Surrogate-model predictions

o-HfO2 (Pca21), Cu atom at an interstitial site beside Re replacing a Hf atom
functional: ML-predicted HSE06
binding energy, neutral complex from neutral partners: 1.53 eV

4H-SiC, nearest-neighbour configuration of a single Sc atom replacing C and an interstitial H atom
functional: estimated HSE06
binding energy (Fermi level at mid-gap): 1.95 eV

diamond cubic Si (Fd-3m), Li_i-Si_i complex
functional: surrogate HSE06
reaction energy gain for Li_i(+1) + Si_i(-1) → Li_i–Si_i(0): 1.16 eV

bixbyite In2O3, Si_In substitution beside Mo substituting for In
functional: ML-estimated HSE06
binding energy (positive if they attract) (Mo_In(+2) + Si_In(+1) → Mo_In–Si_In(+3)): -0.1 eV

monoclinic ZrO2 (P21/c), single W atom replacing Zr next to C at an interstitial site
functional: estimated HSE06
remark: shallow levels aren't counted
transition level above valence band (-2/-3): 5.02 eV

Hf0.5Zr0.5O2 in hafnia's polar orthorhombic form, with Hf and Zr in alternate (001) planes, C substituting for O adjacent to the Ca-on-Zr substitution
functional: ML-estimated HSE06
remark: shallow levels aren't counted
thermodynamic charge transition level (+4/+2) from the valence band: 2.88 eV

B3 AlAs, Zr_Al-V_As pair
functional: ML-predicted HSE06
complex binding energy, Zr_Al(+1) + v_As(+1) → Zr_Al–v_As(+2): 0.45 eV

CaF2 (Fm-3m), vacancy-mediated Be_Ca (V_Ca partner) carrying total charge -2, fluorite-type
functional: surrogate r2SCAN
migration barrier: 1.34 eV

sphalerite ZnSe, nearest-neighbour pair of P on the Se sublattice and a single Be atom replacing Zn
functional: ML-predicted HSE06
binding energy of the pair in charge state -1: 0.1 eV

InGaZnO4 (P2/m), substitutional Ca on the Zn sublattice next to Y in place of one Ga atom, an ordered alloy
functional: surrogate HSE06
binding energy (positive if they attract) (Ca_Zn(0) + Y_Ga(+1) → Ca_Zn–Y_Ga(+1)): 0.1 eV

α-Al2O3, single Al vacancy next to Nb on the Al sublattice
functional: estimated HSE06
pair binding energy at total charge +1: 1.85 eV

α-quartz SiO2 (P3221), boron substituting for silicon next to a N_i interstitial
functional: ML-estimated HSE06
E_B (neutral): 3.47 eV

β-Si3N4, complex of Be at a Si site and an extra, interstitial H atom
functional: surrogate HSE06
binding energy associated with Be_Si(-2) + H_i(-1) → Be_Si–H_i(-3): -0.92 eV

hafnon, HfSiO4, complex of a tin atom occupying a silicon site and a vacant silicon site
functional: estimated HSE06
binding energy (positive if they attract) (Sn_Si(0) + v_Si(0) → Sn_Si–v_Si(0)): 0.54 eV

alpha-quartz GeO2 (P3121), S_O-V_Ge complex
functional: ML-estimated HSE06
remark: shallow levels aren't counted
ε(+1/0) referenced to the valence band edge: 2.85 eV

zinc-blende GaAs, 1NN complex of interstitial F with the Ga monovacancy
functional: ML-HSE06
remark: shallow levels aren't counted
transition level above valence band (-1/-2): 0.57 eV

2H-MoS2 (P63/mmc), In on Mo's site next to Sb on Mo's site
functional: estimated HSE06
binding energy (positive if they attract) (In_Mo(-2) + Sb_Mo(-1) → In_Mo–Sb_Mo(-3)): -0.72 eV

rock-salt MgO, single Be interstitial with N at a site normally held by O as its nearest neighbour
functional: surrogate HSE06
complex binding energy, N_O(0) + Be_i(+2) → N_O–Be_i(+2): 0.41 eV

wurtzite GaN (P63mc), S on N's site next to interstitial Li
functional: ML-estimated HSE06
binding energy (positive if they attract) (S_N(+1) + Li_i(+1) → S_N–Li_i(+2)): -0.42 eV